Approximate values from a learned model (not first-principles results):

ML-r2SCAN+rVV10 gives Ga2TeS4 [I4/m] a hole mass (along c) of 1.45 m_e.
ML-r2SCAN+U gives orthorhombic MgV2P2(AsP3) [Pbam] a hole mass (along c) of 1.72 m_e.
ML-r2SCAN+rVV10 gives monoclinic MgZnP2Se6 [P21] a hole mass (along c) of 2.30 m_e.
ML-r2SCAN+U gives tetragonal Rb3MnH7 [P4/mbm] a hole mass (along c) of 22.5 m_e.
ML-r2SCAN+U+rVV10 predicts that Tl2MoCl6 [R-3m] has a hole mass (along c) of 3.7 m_e.
ML-r2SCAN+U gives orthorhombic CsLuMnO3 [Cmcm] a hole mass (along c) of 5.0 m_e.
ML-DFT-r2SCAN predicts that In2TeO4 [P212121] has a hole mass (along c) of 4.5 m_e.
ML-DFT-r2SCAN predicts that monoclinic InLa3O6 [C2] has a hole mass (along c) of 5.0 m_e.
ML-DFT-r2SCAN gives Mg6GaH3I6F4 [Cm] a hole mass (along c) of 3.6 m_e.
ML-DFT-r2SCAN predicts that rhombohedral Fe6MoO12 [R-3] has a hole mass (along c) of 4.2 m_e.
ML-r2SCAN+rVV10 gives tetragonal Rb2LiInBr6 [I4/m] a hole mass (along c) of 1.85 m_e.
ML-r2SCAN+rVV10 predicts that Si3As2SeS9 [P-31m] has a hole mass (along c) of 2.37 m_e.
ML-DFT-r2SCAN gives hexagonal Ca3AlN3 [P63/m] a hole mass (along c) of 1.38 m_e.
ML-r2SCAN+rVV10 gives monoclinic MgAl3SiP5 [P21] a hole mass (along c) of 1.40 m_e.
ML-r2SCAN+U gives Mn2Co4O3F10 [P-1] a hole mass (along c) of 3.9 m_e.
ML-r2SCAN+rVV10 predicts that KAuBr2F [I4/mmm] has a hole mass (along c) of 2.05 m_e.
ML-DFT-r2SCAN gives trigonal K3HgZn2Br9 [P-3m1] a hole mass (along c) of 1.46 m_e.
ML-DFT-r2SCAN predicts that trigonal NaKTiF6 [P312] has a hole mass (along c) of 33 m_e.
ML-r2SCAN+rVV10 predicts that monoclinic P2N6H10S [P21/c] has a hole mass (along c) of 4.3 m_e.
ML-DFT-r2SCAN gives orthorhombic Lu3Pa2Al3Se9S5 [Pnma] a hole mass (along c) of 2.60 m_e.
ML-DFT-r2SCAN predicts that orthorhombic SrSi6S8 [Imm2] has a hole mass (along c) of 2.03 m_e.
ML-r2SCAN+rVV10 gives monoclinic BiSe2F3 [C2/c] a hole mass (along c) of 0.62 m_e.
ML-DFT-r2SCAN predicts that Ac2NHTe [I-4m2] has a hole mass (along c) of 1.52 m_e.
ML-r2SCAN+rVV10 gives monoclinic FrHg5Cl11 [C2/m] a hole mass (along c) of 4.0 m_e.
ML-r2SCAN+rVV10 predicts that orthorhombic RbAlCl4 [Pnma] has a hole mass (along c) of 10.6 m_e.
ML-r2SCAN+U predicts that trigonal MnSnTeO6 [P-31c] has a hole mass (along c) of 6.5 m_e.
ML-r2SCAN+U predicts that orthorhombic BaYGa4O7 [Cmc21] has a hole mass (along c) of 2.96 m_e.
ML-r2SCAN+rVV10 predicts that TlGaCl6 [P-1] has a hole mass (along c) of 5.3 m_e.
ML-r2SCAN+rVV10 gives orthorhombic Ba2KBi2 [P212121] a hole mass (along c) of 2.06 m_e.
ML-r2SCAN+rVV10 gives orthorhombic C5Cl9BrO4 [Ibam] a hole mass (along c) of 10.2 m_e.
ML-r2SCAN+rVV10 gives CsBZnTe3 [Cmcm] a hole mass (along c) of 1.32 m_e.
ML-r2SCAN+rVV10 gives Ca5AgP3O2F3 [P-1] a hole mass (along c) of 3.4 m_e.